formula; symmetry; theory; result
PrNi₂Ge₂; P4/nmm; ML-r²SCAN; ε″ (interband, 1.5 eV) 15.4
LaZrIn₂; P4/mmm; ML-r²SCAN; electronic DOS at the Fermi energy 0.700 per eV per atom
La₃PrAl₈Zn₂Ir₉; Pm; ML-r²SCAN; 44 component of the elastic stiffness tensor in Voigt notation 54.1 GPa
Al₄In₃Ir₈Pt₄Rh₂; Cm; ML-r²SCAN; small-sphere absorption in water over the 700–1350 nm range 3.82 μm²/μm³
Rb₄Cd₃H₂C₄O₈; C2/c; ML-r²SCAN; vibrational free energy at 298 K 43 meV atom⁻¹
SrMo2O5; Pnma; ML-r2SCAN+U; θD (from mean phonon frequency) 669 K
Ca₈In₂Ni₉Sb₃As; Cm; ML-r²SCAN; smallest intraband plasma frequency 1.32 eV
Cs2BiPaO6; Ama2; ML-r²SCAN; hole Fröhlich parameter αh 4.1